Estimated by a model fitted to DFT

crystal & theory & remark & work of separation [J/m²] \\
\hline
ZnSnF$_{6}$ (01-12)/GdTaO$_{4}$ (001) stack & ML-r²SCAN+rVV10 & - & 1.5 \\
Hf$_{2}$Ge (211)/V$_{3}$Si (100) stack & ML-r²SCAN+rVV10 & - & 3.9 \\
TaSb$_{2}$ (001)/RbH (110) stack & ML-r²SCAN+rVV10 & this method failed a lab check: work of separation & 0.9 \\
rock salt-structured HfC (001) with a Sb (0001) overlayer & ML-r²SCAN+rVV10 & this method has passed no lab check, and failed one on pairs that react & 0.8 \\
Y$_{5}$Si$_{3}$ (10-10)/SrAgP (10-10) stack & ML-r²SCAN+rVV10 & this method failed a lab check: work of separation & 1.7 \\
YNiBi (110)/CdTe (100) stack & ML-r²SCAN+rVV10 & - & 1 \\
Ti$_{3}$AlC (100)/MoC (11-20) stack & ML-r²SCAN+rVV10 & - & 4.2 \\
TbMg (100)/TaSb$_{2}$ (001) stack & ML-r²SCAN+rVV10 & - & 3 \\
I4/mmm In(101) on Pm-3m ErMg(111) & ML-r²SCAN+rVV10 & - & 2.4 \\
Fm-3m HfN(100) on Pbcn Mo2C(010) & ML-r²SCAN+rVV10 & - & 3.4 \\
Cu$_{6}$Sn$_{5}$ (001)/LuIr$_{2}$ (110) stack & ML-r²SCAN+rVV10 & - & 3.6 \\
HoS (100)/NdCd (111) stack & ML-r²SCAN+rVV10 & - & 1.4 \\
ZrB$_{12}$ (111)/YCu$_{5}$ (0001) stack & ML-r²SCAN+rVV10 & - & 5.2 \\
AlB$_{2}$ (0001)/K$_{3}$Sb (10-10) stack & ML-r²SCAN+rVV10 & this method failed a lab check: work of separation & 0.8 \\
P-31m Ta2N(11-2-1) on P6/mmm NbAu2(10-10) & ML-r²SCAN+rVV10 & - & 4.7 \\
NiAl (110)/Po (100) stack & ML-r²SCAN+rVV10 & - & 1.1 \\
Al (110)/Tm (10-11) stack & ML-r²SCAN+rVV10 & - & 2.7 \\
Ti (10-11)/PbSe (100) stack & ML-r²SCAN+rVV10 & this method failed a lab check: work of separation & 2.7 \\
NbPd$_{3}$ (101)/DyCl$_{3}$ (010) stack & ML-r²SCAN+rVV10 & this method failed a lab check: work of separation & 1.2 \\
ScB$_{2}$ (0001)/LiTl (110) stack & ML-r²SCAN+rVV10 & - & 2.7 \\
Ni (111)/TaNi$_{3}$ (001) stack & ML-r²SCAN+rVV10 & - & 4.8 \\
Ru (0001)/Mo$_{5}$Ge$_{3}$ (110) stack & ML-r²SCAN+rVV10 & - & 4.6 \\
I4/mcm V5Si3(101) on P-31m CdAs2O6(10-11) & ML-r²SCAN+rVV10 & this method failed a lab check: work of separation & 3.2 \\
R-3m MoB2(10-11) on P-6m2 WC(10-10) & ML-r²SCAN+rVV10 & - & 5.8 \\